Estimates, from a fitted model

Columns: ML-estimated phononic thermal conductivity [W/(m K)]; ML-estimated Young's modulus [GPa]
Ta0.81Ir0.1Co0.9Sb is 2.69, 190
Hf₂BaGeP₄ is 3.03, 116
NdHRh is 4.56, 84
As₂₃Ca₇Cu₄₄ is 0.92, 78
Ag₀.₈₄ScZn₀.₁₆Se₂ is 0.73, 63
BaKAs is 1.08, 32.0
SmAgSe₂ (R3m) is 0.79, 59
Li₀.₀₀₂₅Cu₀.₀₀₇₅Bi₂TeS₂ is 0.72, 47.8
NaNdSe2 is 2.37, 60
PrAgBi₂ is 1.87, 70
Ca₃In₂P₄ (Pnnm) is 2.24, 83
Eu0.6566Ca0.3234Fe4Sb12.08 is 1.46, 120
Pd3SnAs7 is 3.70, 116
ErNiP (Cmcm) is 6.2, 172
TaFeV is 21.3, 238
Cr4O is 23.7, 247
SnRuPt is 3.32, 154
CoSi₀.₉₂Ge₀.₀₈ (P2₁3) is 7.5, 281
Hg₃Ir is 1.45, 70
GaSb₀.₉₄Bi₀.₀₆ is 11.0, 78
NiRhSb₆ is 2.94, 113
AgIn₀.₉₅Ga₀.₀₅Te₂ is 1.17, 38.8
ScZnSn (F4̄3m) is 5.5, 119
MgSnAs₂ is 8.7, 60